These calculated values have been blurred a little, so none is exact.

Entry for a Ge–C defect pair (Ge_Al–C_N) in aluminium nitride: approximate HSE06 binding energy (positive if they attract) (between neutral defects) = 5.00 eV.
Checked the approximate HSE06 binding energy (positive if they attract) (between neutral defects) for Au on Si's site next to Te on Si's site in diamond cubic Si (Fd-3m) and got 1.75 eV.
[approximate HSE06] The binding energy (positive if they attract) (between neutral defects) for a N–Au defect pair (N_Si–Au_Si) in elemental silicon is about 1.54 eV.
In the approximate HSE06 description of C on O's site next to interstitial H in monoclinic ZrO2 (P21/c), the binding energy (positive if they attract) (between neutral defects) is 3.22 eV.
For a Zr–Zr defect pair (Zr_Al–Zr_Al) in aluminium nitride, the approximate HSE06 binding energy (positive if they attract) (between neutral defects) is about 0.69 eV.
Density functional theory with approximate HSE06 puts the binding energy (positive if they attract) (between neutral defects) for C on O's site next to N on O's site in bixbyite In2O3 (Ia-3) at 3.35 eV.
In this work, the binding energy (positive if they attract) (between neutral defects) for a Mg–C defect pair (Mg_Ga–C_N) in gallium mononitride at the approximate HSE06 level is about 0.45 eV.
For a pair made of vanadium on the Si site and Cl on the C site in 4H-carborundum (P63mc), we find the approximate HSE06 binding energy (positive if they attract) (between neutral defects) to be about 1.71 eV.
The approximate HSE06 value of the binding energy (positive if they attract) (between neutral defects) for a H–N defect pair (H_i–N_O) in monoclinic hafnium(IV) oxide is 4.83 eV.
